ZnC (P-3m1, No. 164)
functional: ML-r²SCAN
electrical resistivity at 300 K: 9.6 uOhm cm

AuBe (Cccm, No. 66)
functional: ML-PBEsol
electrical resistivity at 300 K: 9.3 uOhm cm

K6Ga3Pd9S10 (C2/m, No. 12)
functional: ML-r²SCAN
electrical resistivity at 300 K: 136 uOhm cm

FeIr4 (I4/m, No. 87)
functional: ML-PBEsol
electrical resistivity at 300 K: 30.6 uOhm cm

Zn3Te8Au (P21/m, No. 11)
functional: ML-PBEsol + spin-orbit coupling
electrical resistivity at 300 K: 79 uOhm cm

Ba5Y4Si5Ni6 (P-42m)
functional: ML-r²SCAN
electrical resistivity at 300 K: 114 uOhm cm

ZrTa2C2 (R-3m, No. 166)
functional: ML-r²SCAN
electrical resistivity at 300 K: 14.5 uOhm cm

GdTl3 (Pm-3m, No. 221)
functional: ML-r²SCAN
electrical resistivity at 300 K: 21.2 uOhm cm

PuSn3 (Pm-3m, No. 221)
functional: ML-PBEsol
electrical resistivity at 300 K: 43.7 uOhm cm

NiP3 (Im-3, No. 204)
functional: ML-r²SCAN
electrical resistivity at 300 K: 69 uOhm cm

AgH2 (I4/mmm, No. 139)
functional: ML-r²SCAN
electrical resistivity at 300 K: 10.4 uOhm cm

NaSr3Ca4Cd12Se12 (Cm, No. 8)
functional: ML-r²SCAN
electrical resistivity at 300 K: 60 uOhm cm